Predictions of a model fitted to DFT for possibly hypothetical materials

Calculations on NiPd(BO3)2 in R-3 with ML-HSE06, on the structure from r2SCAN+U yield an optical permittivity ε_opt of 5.34. Calculations on rhombohedral SrCN2(01-12) with a 3C-Ag(110) overlayer, fit 2 with ML-r2SCAN+rVV10 with HSE06 band edges (remark: this method failed a lab check) yield an n-type Schottky barrier height of 2.23 eV. With ML-r2SCAN+rVV10, we obtain for tetragonal Nb3Si2(111) on top of hexagonal MoTe2(0001) (remark: this method failed a lab check) an ideal work of separation (W_sep) of 1.18 J/m^2. With ML-GGA-PBEsol, we obtain for VCr5Rh6 in Immm an E_form of -0.10 eV atom⁻¹. Calculations on the interface of β-In0.5Al1.5O3 with β-Ga2O3 grown on β-Al1.25Ga0.75O3(001) with an ML model of a dielectric-dependent hybrid + SOC (remark: this method failed a lab check) yield a valence band lineup (β-Al1.5In0.5O3 measured from β-Ga2O3) of -0.16 eV. With ML-r²SCAN, we obtain for MgTiPdIn in F-43m an E_form of -0.38 eV atom⁻¹. Calculations on a film of Tc3Sb on amorphous Al2O3 with ML-r²SCAN (remark: a learned potential made the glass; this method failed a lab check) yield an eWF of 4.43 eV. Calculations on the interface of β-Ga2O3 with β-AlGaO3 grown on β-Al0.25In0.25Ga1.5O3(010) with an ML model of a dielectric-dependent hybrid + SOC (remark: this method failed a lab check) yield a valence band lineup (β-Ga2O3 measured from β-AlGaO3) of 0.01 eV. Calculations on NaTh6BeTlIrCl19 in P21/m with ML-r2SCAN and r2SCAN+rVV10 yield an optical permittivity ε_opt of 4.30. Calculations on a Cs3SCl(100) slab in Pnma with ML-r²SCAN yield an E_vac − E_VBM of 2.60 eV. With ML-r²SCAN, we obtain for a film of crystalline NbAlN2 on amorphous HfSiO4, with 2 interfacial O atoms per nm² (remark: a learned potential made the glass; this method failed a lab check) an eWF of 4.05 eV. With ML-HSE, we obtain for C17H14ClNO in P2_1 a static dielectric constant κ of 3.73.